These calculated values have been blurred a little, so none is exact

At the approximate HSE06 level, La at an Al site paired with a vacant O site in α-Al2O3 shows a binding energy (positive if they attract) (La_Al(0) + v_O(+2) → La_Al–v_O(+2)) of 2.7 eV.
According to approximate HSE06, the N_O-Sn_Hf pair in monoclinic HfO2 [P21/c] has a fixed-charge binding energy (q = +2) of 0.42 eV.